## TaMgIr2 (space group P4/mmm)
ML-DFT (r2SCAN) results
smallest principal plasma frequency: 5.59 eV

## LiAgTiF6 (space group P-31c)
ML-DFT (r2SCAN) results
in-plane electron effective mass m*ab: 18.7 m_e

## C4H7AsO2S2 (space group No. 43)
ML-DFT (r2SCAN) results
upper limit of the phonon spectrum: 3204 cm⁻¹

## LiCu2VSe4 (space group No. 111)
ML-r2SCAN+rVV10 results
energy offset of the second conduction band from the first: 0.05 eV

## Y5Nb4Fe (space group No. 166)
ML-DFT (r2SCAN) results
maximum on-site magnetic moment: 2.51 μ_B

## Pt5Mg3 (space group No. 65)
ML-DFT (r2SCAN) results
K: 171 GPa

## Na2Ca3Si3O10 (space group C2/c), at 300 K
ML-DFT (r2SCAN) results
median vg of heat-carrying phonons: 3.60 km/s

## YBi5 (space group No. 65)
ML-r2SCAN+rVV10 results
imaginary dielectric function ε2 (interband only) at 1.25 eV: 46.7

## MgZrN2 (space group Pc)
ML-DFT (r2SCAN) results
m* (hole polaron): 1.06 m_e

## HfRu8Si7 (space group No. 221)
ML-DFT (r2SCAN) results
mean imaginary part of the interband dielectric function from 800 to 2500 nm: 16.6

## CaVF5 (space group No. 15)
ML-r2SCAN+U results
energy separation to the next valence band of the same spin: 0.052 eV

## F-43m CdSe(110) on Cmc21 Ca3Ti2O7(110)
ML-r2SCAN+rVV10 with HSE06 band edges results
ΔEc (film relative to the substrate): -0.80 eV

## Rb4FI3 (space group Cmmm)
ML-r2SCAN+rVV10 results
hole eff. mass (c direction): 4.1 m_e

## YZr3S6 (space group C2/m)
ML-DFT (r2SCAN) results
transverse contraction ratio: 0.243

## C6H6Br2FeN2Se2 (space group No. 15)
ML-r2SCAN+rVV10 shifted to the HSE06 gap results
V-number: 11.5

## GaAl(PO4)2 (space group No. 146)
ML-r2SCAN+U shifted to the HSE06 gap results
optical anisotropy Δn (589 nm): 0.0039